Estimates, from a fitted model

Each compound, then its ML-estimated Young's modulus [GPa]
Hf2Ce3C2S3 is 145
Na0.98Ag0.02Br is 27.6
Ba2SmReH6 is 70
TbNi2O2 is 157
full-Heusler MnSiIr2 is 217
Mg0.02Ga2Hg0.98Se4 is 53
AuPt is 139
Fe0.1Y0.9 is 56